According to ML-r2SCAN, Ni and Zn on each other's sites in Y6Zn3Ni9C3N2 (Pmm2) (charge: 0) has a defect formation energy E_form of a closely spaced antisite pair of 0.89 eV. According to ML-r²SCAN, quasi-harmonic to first order, Pt7Au (Fm-3m) has an average linear CTE at 300 K (r2SCAN) of 10.2 ×10⁻⁶ K⁻¹. At the ML-PBEsol with spin–orbit coupling level, SrCaSn2Bi2 (R-3m) shows a resistivity ρ at 300 K of 65 uOhm cm. According to ML-r2SCAN, La6P2N (P21/c) has an αV/3 at 300 K of 10.1 ×10⁻⁶ K⁻¹. At the ML-r²SCAN+rVV10 level, Fr6Bi4As2Pd3 (P-4m2) shows an electron band mass of 0.55 m_e. At the ML-r2SCAN level, Cu4 Ni17 Se4 (I4/m, No. 87) shows a shear modulus of elasticity of 52 GPa. According to ML-HSE06 with spin–orbit coupling, the Ge0.125Si0.875/GaP0.375As0.625 heterojunction (substrate: Al0.5Ga0.5As(001)) (remark: this method failed a lab check) has a conduction band discontinuity ΔEc (positive if higher in GaAs0.625P0.375) of 0.74 eV. At the ML-r²SCAN+rVV10 level, the (0001) face of Al1 C1 Ti2 (R-3m, No. 166) shows a work function Φ of 4.60 eV. According to ML-r²SCAN+rVV10, K4 O8 Os1 Zr1 (C2, No. 5) (at T = 300 K) has a monoisotopic lattice thermal conductivity of 1.68 W/m-K. According to ML-r²SCAN+rVV10 with HSE06 band edges, TiSi2(010) [Cmcm] deposited on RuAs2(010), coincidence cell 2 (remark: this method failed a lab check) has an n-type Schottky barrier of 0.00 eV. According to ML-r²SCAN+rVV10, a-Si-Al-O-N (cation ratio Si:Al = 94:6, N/(N+O) = 0.14) (remark: a learned potential made the glass) has a mass density of 2.38 g/cm^3. At the ML-r²SCAN+rVV10 with HSE06 band edges level, Ni2Si(001) deposited on rhombohedral Al2O3(0001) (remark: this method failed a lab check) shows an n-type Schottky barrier of 4.46 eV. At the ML-r2SCAN level, Ba4Ag2C (C2/m) shows an enthalpy of formation of -0.09 eV atom⁻¹. At the ML-r²SCAN+rVV10 with HSE06 band edges level, Al(111) deposited on BaAgSb(0001) (remark: this method failed a lab check) shows an n-type Schottky barrier of 0.86 eV. According to ML-r²SCAN with HSE06's shift, a-In–Sb–S (13 at.% In, 30 at.% Sb and 57 at.% S) (remark: a learned potential made the glass; this method failed a lab check) has an estimated Tauc gap energy ET of 1.36 eV. According to ML-r²SCAN with HSE06's shift, a-Ta-Ge-O-N (cation ratio Ta:Ge = 95:5, N/(N+O) = 0.42) (remark: a learned potential made the glass; this method failed a lab check) has an estimated Tauc gap energy ET of 3.28 eV. At the ML-r2SCAN level, Ti6Co2Rh (Immm) shows a plasma frequency ωp of 1.85 eV. According to ML-r²SCAN+rVV10, Ag1 Cl5 Rb2 (I4mm, No. 107) has a hole eff. mass of 1.69 m_e. According to ML-r²SCAN+rVV10, C10H12CuN5O3 (C2/c, No. 15) has a hole eff. mass of 11.0 m_e. At the ML-r²SCAN+rVV10 level, a-AlSiGeZrOx (Al:Si:Ge:Zr = 49:25:13:13) (remark: a learned potential made the glass) shows a mass density of 3.39 g/cm^3. According to ML-r2SCAN, Ca3 Ce1 H12 Ti3 (Pmna, No. 53) has an estimated energy band gap of 0.00 eV. At the ML-r²SCAN+rVV10 with HSE06 band edges level, the Sn self-interstitial (Sn_{i}) in Cl1 O3 Sm1 Sn2 (P4/nmm, No. 129) (remark: further charges may be stable; 4f levels left out) shows a (0/+1) thermodynamic transition level above the valence band edge of 1.33 eV. At the ML-r²SCAN+rVV10 with HSE06 band edges level, a film of MgSe(100) on SnTe(111) shows a valence band discontinuity ΔEv (positive if higher in MgSe) of -1.79 eV. According to ML-r2SCAN, Ag9 Ge2 Sr3 (Immm, No. 71) has a plasma frequency ωp of 3.71 eV.